Calculated results with some random noise added

| formula | symmetry | system | method | remark | result |
|---|---|---|---|---|---|
| hexagonal GaN | - | complex of As replacing a N atom and Mn replacing a Ga atom | approximate HSE06 | - | ε(+1/0) − E_V 0.92 eV |
| hexagonal La2O3 | - | Y_La-Y_La pair | approximate HSE06 | - | location of ε(0/-1) above the valence band edge 5.23 eV |
| Hf0.5Zr0.5O2 in hafnia's polar orthorhombic form, with Hf and Zr in alternate (001) planes | - | Al_Zr-C_O pair | approximate HSE06 | - | transition level above valence band (+3/0) 2.62 eV |
| β-Ga2O3 | - | zirconium substituting for gallium beside indium at a gallium site | approximate HSE06 | - | neutral binding energy 0.25 eV |
| monoclinic ZrO2 | - | single Ga atom replacing Zr next to Ta substituting for Zr | approximate HSE06 | - | transition level above valence band (0/-1) 4.6 eV |
| 4H-SiC | P63mc | substitutional Si on the C site paired with N substituting for C at nearest-neighbour distance | approximate HSE06 | at or just beyond a band edge in HSE06 | transition level below conduction band (+2/+1) 2.85 eV |
| m-HfO2 | - | nearest-neighbour pair of substitutional Al on the Hf site and substitutional Sc on the Hf site | approximate HSE06 | the host may rearrange around Al_Hf–Sc_Hf(0) | 0/-2 thermodynamic level (from VBM) 1.65 eV |
| zinc-blende GaP | - | Cd_Ga-H_i complex | approximate HSE06 | - | binding energy (attraction positive) for Cd_Ga(-1) + H_i(+1) → Cd_Ga–H_i(0) 0.69 eV |
| zinc-blende GaAs | - | nearest-neighbour pair of a vacancy on the As sublattice and Sn on the Ga sublattice | approximate HSE06 | Sn_Ga–v_As(-1) can rearrange into a lower defect; Sn_Ga–v_As can rearrange into a lower defect | transition level for 0/-1 relative to the VBM 0.87 eV |
| α-quartz SiO2 | P3221 | complex of Sn substituting for Si and interstitial Li | approximate HSE06 | the host may rearrange around Sn_Si–Li_i(-1) | thermodynamic charge transition level (0/-1) from the valence band 4.72 eV |
| HfSiO4 | I41/amd | nearest-neighbor pair of a silicon vacancy and titanium on the hafnium site | approximate HSE06 | the host may rearrange around Ti_Hf–v_Si(+1); a lower state of Ti_Hf–v_Si(+1) may be missing; Ti_Hf–v_Si can rearrange into a lower defect | +1/-1 charge-state transition energy above the VBM 2.69 eV |
| rutile GeO2 | P42/mnm | vacancy left by a missing Ge atom as a nearest neighbour of As occupying one Ge site | approximate HSE06 | As_Ge–v_Ge can rearrange into a lower defect | transition level above valence band (-2/-3) 2.25 eV |